Output of a DFT surrogate for known or invented materials (not calculations):

Sr2MgTeO6 (No. 1) by ML-HSE06 -> estimated bandgap 4.57 eV
Ca2Sb2O2S3 (No. 12) by ML-HSE06 -> estimated bandgap 1.23 eV
BaDy2S4 (Pnma) by ML-HSE06 (remark: 4f levels left out) -> estimated bandgap 2.62 eV
Cs8MgSc2BiSb (No. 164) by ML-HSE06 -> estimated bandgap 0.00 eV
Tb2MgTe4 (No. 166) by ML-G0W0 with spin-orbit coupling (remark: 4f levels left out) -> estimated bandgap 1.94 eV
Si9Cl10O13 (No. 140) by ML-HSE06 -> estimated bandgap 6.67 eV
Li2SnI5 (No. 8) by ML-HSE06 -> estimated bandgap 1.05 eV
SrThBr6 (Pmma) by ML-HSE06 -> estimated bandgap 3.85 eV
Na4CdSF4 (No. 12) by ML-HSE06 -> estimated bandgap 2.84 eV
Na2ZnBr4 (Fd-3m) by ML-HSE06 -> estimated bandgap 4.29 eV
Sr2MgBi2 (No. 72) by ML-HSE06 -> estimated bandgap 0.93 eV
C4H7N7O4 (No. 2) by ML-HSE06 -> estimated bandgap 3.04 eV